ML estimates.

| crystal | symmetry | system | theory | remark | result |
|---|---|---|---|---|---|
| a-Y0.57Si0.23Ba0.2O1.515 | - | - | ML-r2SCAN with HSE06's shift | a learned potential made the glass; this method failed a lab check | predicted Tauc gap energy ET 5.46 eV |
| AgGeLaRh3Ru2 (100) surface | Fm-3m, cubic | - | ML-r²SCAN | - | E_surf 1.44 J m-2 |
| InN4Sc3 | R-3m, rhombohedral | - | ML-r²SCAN | - | predicted band gap 1.29 eV |
| Ca2Ga2O5 | Ima2 | Ca on Ga's site | ML-r2SCAN with HSE06 band edges | further charges may be stable | charge-state transition level (−1/0) referenced to the VBM 0.94 eV |
| ScTiMn3Co2As5 | Cm | - | ML-HSE06 | - | predicted band gap 0.00 eV |
| In (101) coating on corundum-type Ga2O3 (11−20) | - | - | ML-r2SCAN+rVV10 with HSE06 band edges | - | electron injection barrier 0.35 eV |
| a-Si0.87Ta0.13O2.065 | - | - | ML-r2SCAN with HSE06's shift | a learned potential made the glass; this method failed a lab check | predicted Tauc gap energy ET 5.81 eV |
| Cd2KS4Y | R3m, rhombohedral | at 300 K | ML-r2SCAN+rVV10 | - | lattice contribution to thermal conductivity in the isotopically pure limit 3.3 W m-1 K-1 |
| In0.5Ga0.5As0.5P0.5/Al0.125Ga0.875As on GaAs(001) | - | - | ML-HSE06+SOC | this method failed a lab check | conduction band discontinuity ΔEc (positive if higher in Al0.125Ga0.875As) 0.18 eV |
| InPrRa2Te5 | Cmc2_1, orthorhombic | - | ML-r2SCAN+rVV10 | 4f levels left out | predicted band gap 0.96 eV |
| Hf2Ti6TePt3C9 | P21/c | - | ML-r2SCAN, quasi-harmonic to first order | - | direction-averaged linear expansion coefficient αL(300 K) computed with the r2SCAN functional 7.2 ppm/K |
| KLi3O10Si4 | C2/m, monoclinic | interstitial O, in the growth that favours it most | ML-r2SCAN with HSE06 band edges | further charges may be stable | ΔHf (EF = E_VBM + Eg/2) 2.21 eV |
| a-Si0.82Mg0.18O1.82 | - | - | ML-HSE06 | a learned potential made the glass | predicted electronic gap counting tail states 5.70 eV |
| P-3m1 Sc2C(0001) on P63/mmc SrIn2P2(0001) | - | - | ML-r2SCAN+rVV10 with HSE06 band edges | this method failed a lab check | electron injection barrier 0.87 eV |
| a-Ba0.55B0.28Ti0.17O1.31 | - | - | ML-r2SCAN+rVV10 | a learned potential made the glass | mass density (ρ) 4.62 g/cm³ |
| Co3Mo2O12Sn3 (-213) surface | P-1, triclinic | - | ML-RPBE | - | DFT (RPBE) adsorption energy for H* -0.40 eV |
| BaCaGe | Pnma, orthorhombic | interstitial Ba | ML-HSE06 | further charges may be stable | charge-state transition level (0/+1) referenced to the VBM 0.66 eV |
| amorphous B22Co22Fe56 alloy | - | - | ML-r²SCAN | a learned potential made the glass; the modulus is about 15% above a fully relaxed glass's | modulus of elasticity 182 GPa |
| InAs/Al0.0625Ga0.9375Sb on InAs0.75Sb0.25(001) | - | - | ML-HSE06+SOC | this method failed a lab check | valence band discontinuity ΔEv (positive if higher in InAs) -0.50 eV |
| Ga2Li4Ru6Sb5 | I4/mmm, tetragonal | - | ML-r²SCAN | - | predicted band gap 0.00 eV |
| CsHf6(CN2)2F21 | Cm | - | ML-r2SCANh | without LO-TO splitting | highest phonon wavenumber at q = 0 (without LO–TO splitting) 2256 cm-1 |
| Mo4NbW5 | P4/mmm, tetragonal | Nb–W antisite pair, charge: 0 | ML-r²SCAN | - | swap energy ΔE_swap for two nearby atoms -0.25 eV |
| Li2Mg2Se2Sn2SrTe4 | R-3m, rhombohedral | - | ML-r2SCAN+rVV10 | - | bulk modulus B0 40.8 GPa |
| interface between Mo3Y and a-HfO2, with 7 interfacial O atoms per nm² | - | - | ML-r²SCAN | a learned potential made the glass | unrelaxed interfacial separation energy per unit area 3.45 J m-2 |
| C4HfZr4 (011) surface | Cm, monoclinic | - | ML-RPBE | - | DFT (RPBE) adsorption energy for O* -2.84 eV |
| β-Al0.75In0.5Ga0.75O3/β-AlGaO3 heterostructure on a (−201) β-Al0.5In0.25Ga1.25O3 substrate | - | - | an ML model of a dielectric-dependent hybrid+SOC | this method failed a lab check | conduction band discontinuity ΔEc (positive if higher in β-AlGaO3) 0.56 eV |
| Ag5Cl (20-1) surface | C2/m, monoclinic | - | ML-r2SCAN+rVV10 | - | work function Φ 4.76 eV |
| As3Ba2Fe2Li | C2/c, monoclinic | - | ML-r²SCAN | - | hole eff. mass 1.71 mₑ |
| Rh | - | single silicon impurity atom | ML-r²SCAN | - | solution enthalpy referenced to the pure solute element -1.57 eV |
| a-Si0.8Ba0.17Ca0.03O1.8 | - | - | ML-r2SCAN with HSE06's shift | a learned potential made the glass; this method failed a lab check | predicted Tauc gap energy ET 6.48 eV |
| Ga2NO9PSb2 | I2_12_12_1, orthorhombic | - | ML-r2SCAN+rVV10, averaged at 300 K | - | direction-averaged hole mass 5.0 mₑ |
| Hf3CS3 | P21/m | - | ML-HSE06 | - | predicted band gap 0.00 eV |